## ThSiO4(100) [I4_1/amd]/InSe(0001) [P-6m2] stack
ML-r2SCAN+rVV10 with HSE06 band edges results
barrier height for holes going from ThSiO4 to InSe: -2.53 eV

## orthorhombic phosphorus monoxide (space group Cmcm, No. 63)
ML-PBEsol + spin-orbit coupling results
intrinsic resistivity at 300 K: 21.4 μΩ·cm

## Y3V4FeO16 (space group Amm2)
ML-r2SCAN+rVV10 results
effective mass of electrons: 6.6 m_0

## tetragonal Nb4NaO4F2 (space group P4/mmm, No. 123)
ML-r2SCAN results
modulus of elasticity in shear: 85 GPa

## MgBaSeS (space group P3m1), La on Ba's site
ML-HSE06 results
remark: further charges may be stable
(+/0) level relative to the valence band maximum: 3.12 eV

## trigonal Zn2Rh3Ta (space group P-3m1, No. 164), (11-20) facet
ML-r2SCAN+rVV10 results
WF: 4.85 eV

## I-42d CdSnAs2(101) on Fm-3m PbS(100)
ML-r2SCAN+rVV10 with HSE06 band edges results
barrier height for holes going from CdSnAs2 to PbS: 0.03 eV

## trigonal BiTiLaO6 (space group P-31c, No. 163)
ML-r2SCAN results
formation energy: -2.53 eV atom⁻¹

## triclinic Ga3MnLiC2O4 (space group P1, No. 1)
ML-r2SCAN+U results
hole effective mass mh*: 6.1 m_0

## tetragonal La2Ni5Ge5Pt8 (space group I4/mmm, No. 139)
ML-r2SCAN, from the Fermi surface results
average Drude plasma frequency: 2.91 eV

## trigonal La2IClO2 (space group P3, No. 143)
ML-r2SCAN and r2SCAN+rVV10 results
static dielectric constant: 13.7

## Ag(001) on WB(110) (α-MoB structure)
ML-r2SCAN+rVV10 results
remark: this method failed a lab check
work of interfacial separation per unit area: 2.23 J/m²

## Ti6O(0001) [P-31c]/RbH(100) [Fm-3m] interface
ML-r2SCAN+rVV10 results
remark: this method failed a lab check
interface separation energy: 1.03 J/m²

## Pd2Y2O7 (space group C2/m)
ML-HSE06 results
estimated VBM–CBM gap: 2.57 eV

## monoclinic CoBe3Mg3GeSe8 (space group P2_1/c, No. 14), v_Se, under the most favorable growth conditions for the defect
ML-r2SCAN with HSE06 band edges results
remark: further charges may be stable
defect formation energy at mid-gap: 2.84 eV

## amorphous In0.84W0.1Si0.06O1.68
ML-r2SCAN+rVV10 results
remark: a learned potential made the glass
per-atom formation energy: -1.93 eV atom⁻¹

## In0.25Ga0.75As0.0625Sb0.9375/InxGa1−xP (x = 0.9375) interface, coherently strained to (110)-oriented GaAs
ML-HSE06 + spin-orbit coupling results
remark: this method failed a lab check
barrier height for holes going from In0.25Ga0.75As0.0625Sb0.9375 to In0.9375Ga0.0625P: 1.45 eV

## polar orthorhombic hafnia-type ZrO2(210) with an Al(111) overlayer
ML-r2SCAN+rVV10 with HSE06 band edges results
electron Schottky barrier: 1.32 eV

## hexagonal Te3InGe (space group P6_3/mmc, No. 194), (10-10) facet, from the bulk band edges
ML-r2SCAN+rVV10 results
ionisation energy: 5.06 eV

## cubic RhFr4F7 (space group F-43m, No. 216)
ML-r2SCAN results
effective mass of electrons: 3.1 m_0

## cubic InIrRuTi (space group F-43m, No. 216)
ML-HSE06 results
estimated VBM–CBM gap: 0.04 eV

## P4mm BaTiO3(210) on P63mc CdSe(10-10)
ML-r2SCAN+rVV10 with HSE06 band edges results
barrier height for holes going from BaTiO3 to CdSe: -1.39 eV

## rhombohedral copper metagermanate (space group R-3, No. 148), neutral v_O, O-rich limit
ML-r2SCAN results
E_f: 3.42 eV

## orthorhombic SnCa3Te4 (space group Cmmm, No. 65)
ML-r2SCAN+rVV10 results
formation energy: -1.49 eV atom⁻¹